Machine-learning estimates, not calculations

## magnesium oxide (MgO) (No. 225), defect pair of a hafnium-on-magnesium substitution and a sodium-on-magnesium substitution
ML-HSE results
remark: shallow levels aren't counted
ε(0/-) − E_v: 6.14 eV

## alpha-quartz silica (No. 154), defect pair of a gallium-on-silicon substitution and a tin-on-silicon substitution
ML-HSE results
pair binding energy for Ga(Si)^{0} + Sn(Si)^{0} -> (Ga(Si)–Sn(Si))^{0} (isolated defects minus complex): 0.15 eV

## m-hafnium oxide, defect pair of an iron-on-hafnium substitution and a vacant hafnium site
surrogate HSE results
remark: shallow levels aren't counted
ε(3-/4-) − E_v: 2.4 eV

## fcc gold (No. 225), diffusion of the Cr(Au)-Va(Au) complex
ML-predicted r²SCAN results
migration barrier: 0.69 eV